compound	method	remark	unrelaxed work of separation [J/m²]
Nb3Ni on amorphous SiO2	ML-r2SCAN	a learned potential made the glass	1.88
a-SiO2–Nb3Ba interface	ML-r2SCAN	a learned potential made the glass	2.15
In3Cu on amorphous Al2O3	ML-r2SCAN	a learned potential made the glass	0.40
a-SiO2–Ti3Ir interface	ML-r2SCAN	a learned potential made the glass	2.95
PtV on amorphous ZrO2	ML-r2SCAN	a learned potential made the glass	3.04
a-ZrO2–crystalline Sb3TiN4 interface, interfacial oxygen 7 nm⁻²	ML-r2SCAN	a learned potential made the glass	3.36
BaNb on amorphous HfSiO4 with 4.5 O/nm² between them	ML-r2SCAN	a learned potential made the glass	2.22
a-Al2O3–W3Ti interface	ML-r2SCAN	a learned potential made the glass	2.98
a-Al2O3–largely disordered TlMg interface	ML-r2SCAN	a learned potential made the glass	1.56
LaSb on amorphous SiO2	ML-r2SCAN	a learned potential made the glass	1.31
a-ZrO2–Ir3Y interface	ML-r2SCAN	a learned potential made the glass	3.19
a-Al2O3–Ti3Cu interface, interfacial oxygen 7 nm⁻²	ML-r2SCAN	a learned potential made the glass	2.64
a-HfSiO4–IrCu interface	ML-r2SCAN	a learned potential made the glass	0.93
a-ZrO2–largely disordered Ni3Hf interface	ML-r2SCAN	a learned potential made the glass	3.79
a-HfSiO4–Cr interface, interfacial oxygen 7 nm⁻²	ML-r2SCAN	a learned potential made the glass	1.27
crystalline Ni3Al on amorphous Al2O3	ML-r2SCAN	a learned potential made the glass	1.51